Values estimated by a neural network for possibly hypothetical materials (not first-principles results):

Formula, Symmetry, System, Functional, Remark, Result
ZrPt4Pd2Al, P4/mmm, -, ML-DFT (r2SCAN), -, shear modulus 83 GPa
YPt6In, P4/mmm, -, ML-DFT (r2SCAN), -, shear modulus 68 GPa
(211)-oriented Ti3Co5 surface, Im-3m, -, an ML model of the study of adsorption in HSE06 (starting from r2SCAN's structures), -, hydrogen adsorption energy calculated with the HSE06 hybrid functional -0.99 eV
TiO2(112) [I41/amd]/tetragonal Zr3GeO8(001) junction, -, -, ML-r2SCAN+rVV10 with HSE06 band edges, -, VBO (TiO2 relative to Zr3GeO8) 0.49 eV
Bi6SnSe10, P21, (001) surface, ML-r2SCAN+rVV10, -, ionization energy 5.60 eV
BaCuAs2O7, P21/c, -, ML-r2SCAN and HSE06, -, high-frequency relative permittivity 3.04
(010)-oriented MnZnGe surface, Cmcm, -, ML-DFT (r2SCAN), -, surface energy per unit area 0.91 J/m2
amorphous Ta0.6N0.4O2.5 on top of 4H-SiC, -, -, ML-r2SCAN with hybrid band edges, a learned potential made the glass; this method failed a lab check, electron barrier height 0.42 eV
bilayer PS2, -, -, ML-r2SCAN+rVV10, this method failed a lab check, work of adhesion 0.247 J/m2
(10-1)-oriented In3AsSe3 surface, P21/m, -, ML-DFT (r2SCAN), -, surface energy per unit area 0.25 J/m2
BaCaAl2Ge10N14O4, C2, -, ML-DFT (r2SCAN), -, ΔH_f -0.90 eV atom⁻¹
MgO, P63mc, "O migration by the vacancy mechanism, charge: -2, path: the easiest", ML-r2SCAN on a learned potential's paths, -, activation energy for migration 1.74 eV
AlF3, Im-3, at 300 K, ML-DFT (r2SCAN), -, κ_L (isotopically pure) 14.9 W m⁻¹ K⁻¹
LiTlZrCl6, P-31c, -, ML-r2SCAN+rVV10, -, electron band mass 3.0 m_0
SiO2-La2O3-Y2O3 glass (molar ratio 69.3:20.9:9.8), -, -, an ML model of a learned potential, -, mass density 4.20 g cm⁻³
UCoC2, Cm, -, ML-DFT (r2SCAN), -, bulk modulus 192 GPa